AgPtRhO₄ in Imma by ML-r2SCAN+U (remark: without LO-TO splitting) -> highest zone-center phonon frequency 625 cm⁻¹
Ba₃Mo₂O₉ in R3̄c by ML-r²SCAN (remark: without LO-TO splitting) -> highest zone-center phonon frequency 846 cm⁻¹
GdLuSiO₅ in P2₁/c by ML-PBE0 (remark: without LO-TO splitting) -> highest zone-center phonon frequency 998 cm⁻¹
ZnF₂ in Pnna by ML-r2SCAN+rVV10 (remark: without LO-TO splitting) -> highest zone-center phonon frequency 509 cm⁻¹
Ba₅V₅O₁₄ in P3̄m1 by ML-r2SCAN+U (remark: without LO-TO splitting) -> highest zone-center phonon frequency 831 cm⁻¹
Mg₂ZrO₄ in C2/c by ML-r²SCAN (remark: without LO-TO splitting) -> highest zone-center phonon frequency 705 cm⁻¹
NaTbO₂ in R3̄m by ML-r²SCAN (remark: without LO-TO splitting) -> highest zone-center phonon frequency 486 cm⁻¹
Gd₃Te₄Cl in P2₁/m by ML-r²SCAN (remark: without LO-TO splitting) -> highest zone-center phonon frequency 203 cm⁻¹
Ba₂BiVO₆ in Cmc2₁ by ML-r²SCAN (remark: without LO-TO splitting) -> highest zone-center phonon frequency 867 cm⁻¹
K₄ThTa₂Ag₄Se₁₁ in P1̄ by ML-r2SCAN+rVV10 (remark: without LO-TO splitting) -> highest zone-center phonon frequency 274 cm⁻¹
Cs₂NaYBr₆ in Fm3̄m by ML-r2SCAN+rVV10 (remark: without LO-TO splitting) -> highest zone-center phonon frequency 224 cm⁻¹
RbEuRhO₃ in I4̄2m by ML-r²SCAN (remark: without LO-TO splitting) -> highest zone-center phonon frequency 627 cm⁻¹
BaLaAsSe in Pmmn by ML-r2SCAN+rVV10 (remark: without LO-TO splitting) -> highest zone-center phonon frequency 163 cm⁻¹
CaHf₃O₇ in R3̄m by ML-HSE06 (remark: without LO-TO splitting) -> highest zone-center phonon frequency 795 cm⁻¹
Mn₂V₃Sb₂RhO₁₆ in P1̄ by ML-r2SCAN+U (remark: without LO-TO splitting) -> highest zone-center phonon frequency 911 cm⁻¹
Ba₃SnCl₉O₆F₃ in R3̄m by ML-r2SCAN+rVV10 (remark: without LO-TO splitting) -> highest zone-center phonon frequency 1398 cm⁻¹
MgAuF₆ in R3̄ by ML-r2SCAN+U (remark: without LO-TO splitting) -> highest zone-center phonon frequency 586 cm⁻¹
BaPt2O5 in Fmmm by ML-PBEsol (remark: without LO-TO splitting) -> highest zone-center phonon frequency 660 cm⁻¹
YbPS₄ in P1̄ by ML-r2SCAN+rVV10 (remark: without LO-TO splitting) -> highest zone-center phonon frequency 591 cm⁻¹
C₂H₁₂F₆N₂Ge in Pnnm by ML-r2SCAN+rVV10 (remark: without LO-TO splitting) -> highest zone-center phonon frequency 3546 cm⁻¹
LiCa16Sn6P19 in I4/mmm by ML-r²SCAN (remark: without LO-TO splitting) -> highest zone-center phonon frequency 366 cm⁻¹
Cs2Mo3O9(TeO3) in F-43m by ML-PBE0 (remark: without LO-TO splitting) -> highest zone-center phonon frequency 998 cm⁻¹
Ba3AlN3 in P63/m by ML-r²SCAN (remark: without LO-TO splitting) -> highest zone-center phonon frequency 700 cm⁻¹
SrY₂O₄ in Cmcm by ML-r²SCAN (remark: without LO-TO splitting) -> highest zone-center phonon frequency 596 cm⁻¹
Co2FeNbO6 in R3 by ML-r2SCAN+U (remark: without LO-TO splitting) -> highest zone-center phonon frequency 743 cm⁻¹
Zr₉Fe₂PdPt₂ in P6/mmm by ML-r²SCAN (remark: without LO-TO splitting) -> highest zone-center phonon frequency 255 cm⁻¹
HfTiGeS₄ in C2/m by ML-r²SCAN (remark: without LO-TO splitting) -> highest zone-center phonon frequency 364 cm⁻¹
In24TaV7O56 in Fmm2 by ML-r2SCANh (remark: without LO-TO splitting) -> highest zone-center phonon frequency 897 cm⁻¹
TlInS₃ in P2₁/m by ML-r2SCAN+rVV10 (remark: without LO-TO splitting) -> highest zone-center phonon frequency 343 cm⁻¹
SrCuNiF₆ in C2 by ML-r2SCAN+U (remark: without LO-TO splitting) -> highest zone-center phonon frequency 479 cm⁻¹
Li₁₂Ag₈Ge₃S₁₁ in P6̄ by ML-r²SCAN (remark: without LO-TO splitting) -> highest zone-center phonon frequency 446 cm⁻¹
Cs₂Co(H₂P₂O₇)₂·2H₂O in P1̄ by ML-r2SCAN+U (remark: without LO-TO splitting) -> highest zone-center phonon frequency 3415 cm⁻¹